Estimates, from a fitted model

ML-estimated total thermal conductivity [W/(m K)]:
Sn2SO5 is 2.7
FeGeSb2 is 7.1
intermetallic Sn4ScNiPt9 is 8
PbBr4 (plumbic bromide) is 0.55
I3N is 1.1
RbBr0.6Cl0.4 is 2.0
lithium silver telluride (LiAg9Te5) is 0.23
FeS0.13Se0.87 is 2.9
thallium lead sulfide (Tl2Pb3S4) (Ibam) is 0.65
NaCs2PO4 is 0.80
silver holmium sulfide (AgHo5S8) is 1.5
Nd0.02Dy0.98AsO4 is 9
Li2Si0.2Ge0.8O3 (C2/c) is 5.0
magnesium mercury telluride (Mg2Hg3Te5) is 0.78
CrH5CPO7 is 1.7
intermetallic GdNiY is 7.0
Si0.9Ti0.1 (Fd-3m) is 18
sodium zinc tin selenide (Na2ZnSnSe4) (R3c) is 0.73
Cl2CuSbSe is 0.9
intermetallic Al0.96Ga1.04Ru is 8
lithium scandium bromide (LiSc2Br7) is 0.9
SrSiP2 is 5.6
GdAsBi is 6.6
NiSe0.8S0.2 is 7.7